Surrogate-model predictions

## baddeleyite (ZrO2), Li_Zr-Ag_Zr associate
ML-hybrid DFT (HSE06) results
binding energy (positive if they attract) (between neutral defects): 1.17 eV

## bixbyite In2O3, N_i-Sc_In associate
ML-hybrid DFT (HSE06) results
remark: shallow levels aren't counted
transition level above valence band (+1/0): 2.03 eV

## zinc-blende ZnS (space group F-43m, No. 216), H_i-Cu_i associate
ML-predicted hybrid DFT (HSE06) results
remark: shallow levels aren't counted
transition level above valence band (+2/0): 1.5 eV

## monoclinic HfO2 (space group P21/c), Be on Hf's site next to Li on Hf's site
ML-hybrid DFT (HSE06) results
remark: shallow levels aren't counted
transition level above valence band (0/-1): 1.04 eV

## sapphire (Al2O3), Sc_Al-Nb_Al associate
estimated hybrid DFT (HSE06) results
binding energy (positive if they attract) (Nb_Al(-2) + Sc_Al(-1) → Nb_Al–Sc_Al(-3)): 0.89 eV

## wurtzite AlN (space group P63mc, No. 186), C_i-Ga_Al associate
ML-estimated hybrid DFT (HSE06) results
binding energy (positive if they attract) (Ga_Al(0) + C_i(+1) → Ga_Al–C_i(+1)): 0.09 eV

## wurtzite GaN (space group P63mc, No. 186), P_N-Ni_Ga associate
surrogate hybrid DFT (HSE06) results
binding energy (positive if they attract) (Ni_Ga(0) + P_N(0) → Ni_Ga–P_N(0)): 0.8 eV

## hafnon (HfSiO4), Na_Hf-F_O associate
estimated hybrid DFT (HSE06) results
binding energy (positive if they attract) (F_O(+1) + Na_Hf(-3) → F_O–Na_Hf(-2)): 1.79 eV

## tetragonal SnO, Na_i-Al_Sn associate
surrogate hybrid DFT (HSE06) results
binding energy (positive if they attract) (Fermi level at mid-gap): 0.4 eV

## diamond cubic Si (space group Fd-3m, No. 227), Zn_Si-Au_Si associate
ML-hybrid DFT (HSE06) results
binding energy (positive if they attract) (Au_Si(0) + Zn_Si(-2) → Au_Si–Zn_Si(-2)): 1.12 eV

## β-Si3N4 (space group P63/m), Br on N's site next to Zr on Si's site
surrogate hybrid DFT (HSE06) results
remark: shallow levels aren't counted
transition level above valence band (-1/-2): 4.85 eV

## diamond-cubic Ge, Ni_i-Be_i associate
ML-estimated hybrid DFT (HSE06) results
remark: shallow levels aren't counted
transition level above valence band (+1/0): 0.11 eV

## zinc-blende BAs, iodine diffusing interstitially, q = -1
ML-estimated DFT (r2SCAN) results
migration barrier: 1.91 eV

## α-quartz GeO2, arsenic diffusing interstitially, q = +1
ML-hybrid DFT (HSE06) results
migration barrier: 0.98 eV

## zinc-blende GaAs, Y_Ga-Ta_Ga associate
ML-estimated hybrid DFT (HSE06) results
binding energy (positive if they attract) (Ta_Ga(+1) + Y_Ga(0) → Ta_Ga–Y_Ga(+1)): 0.09 eV

## cassiterite (SnO2), Cu_i-C_i associate
surrogate hybrid DFT (HSE06) results
binding energy (positive if they attract) (C_i(0) + Cu_i(+1) → C_i–Cu_i(+1)): 1.03 eV

## 4H-SiC, manganese diffusing interstitially, q = +2
ML-predicted hybrid DFT (HSE06) results
migration barrier: 2.99 eV

## zinc-blende InP (space group F-43m), Cd on In's site next to Hf on In's site
surrogate hybrid DFT (HSE06) results
binding energy (positive if they attract) (Cd_In(-1) + Hf_In(+1) → Cd_In–Hf_In(0)): 0.32 eV

## bcc Ta, V_Ta-mediated N_Ta diffusion
surrogate DFT (r2SCAN) results
migration barrier: 1.29 eV

## zinc-blende ZnTe, C_i-Se_Te associate
ML-estimated hybrid DFT (HSE06) results
binding energy (positive if they attract) (between neutral defects): 0.48 eV

## monoclinic ZnGaInO4 (space group P2/m, No. 10), W_Zn-Sc_In associate, chemically ordered alloy
ML-predicted hybrid DFT (HSE06) results
binding energy (positive if they attract) (Sc_In(0) + W_Zn(+4) → Sc_In–W_Zn(+4)): 0.02 eV

## anatase (TiO2), Si_Ti-In_Ti associate
estimated hybrid DFT (HSE06) results
remark: shallow levels aren't counted
transition level above valence band (+1/0): 0.85 eV

## zinc-blende ZnSe (space group F-43m), interstitial F next to interstitial Ni
ML-predicted hybrid DFT (HSE06) results
binding energy (positive if they attract) (F_i(-1) + Ni_i(+1) → F_i–Ni_i(0)): 0.66 eV

## orthorhombic Si2N2O, V_N-mediated Ga_N diffusion, q = +1
surrogate DFT (r2SCAN) results
migration barrier: 3.97 eV